formula & symmetry & case & theory & remark & result \\
\hline
V3ZnN & Pnma & - & ML-DFT-r2SCAN & - & estimated band gap 0.00 eV \\
orthorhombic Cs2PdS2 & Immm & (011)-oriented surface & ML-DFT-r2SCAN & - & ionization energy 2.67 eV \\
cubic Ni2Co2F7 & Fd-3m & - & ML-r2SCAN+U & - & electronic permittivity 2.70 \\
P63/mmc Os(10-10) on P-1 HfZrO4(101) [baddeleyite (-101)] & - & - & ML-r2SCAN+rVV10 with HSE06 band edges & this method failed a lab check & electron barrier 2.08 eV \\